Estimates, from a fitted model

Table. ML-estimated compression modulus [gigapascals].
Ca<sub>0.8585</sub>Sr<sub>0.1515</sub>Sn<sub>1.01</sub>Fe<sub>0.01</sub>Si<sub>0.98</sub>O<sub>5</sub>: 119
Y<sub>1.0185</sub>Nd<sub>0.0315</sub>Se: 82
Ba<sub>3</sub>MoNb<sub>0.98</sub>Ta<sub>0.02</sub>O<sub>8.5</sub>: 69
Zr<sub>2</sub>InN: 157
Sr<sub>2</sub>Ca<sub>2</sub>As<sub>3</sub>: 44.9
Cs<sub>3</sub>ZnH<sub>5</sub>: 10.8
Ga<sub>2</sub>W<sub>2</sub>N: 198
BaSrGa<sub>4</sub>O<sub>8</sub>: 84
NaMn<sub>2</sub>PO<sub>6</sub>: 91
Na0.94Ca0.032Al0.968Mg0.06Si2O6: 137
CaY<sub>2</sub>V<sub>2</sub>O<sub>9</sub>: 112
BS2As2N3: 23.8
ZnNi0.1Sb0.9: 62
Cs0.7055Yb0.1245Fe1.72Te2: 19.5
NaTaSe<sub>3</sub> (space group Pnma): 36.6
Fe<sub>1.69</sub>Ni<sub>1.31</sub>P: 179
Nb2Cl: 87
Nb<sub>2</sub>Ga: 175
MgVMnO<sub>4</sub>: 138
P<sub>0.9</sub>Rh<sub>0.1</sub>: 90
CoTeS: 87
YFeS3: 72
Cs<sub>3</sub>Tl<sub>5</sub>Se: 14.6
Sr0.194Ca0.776Mn0.52Ge1.5O5: 111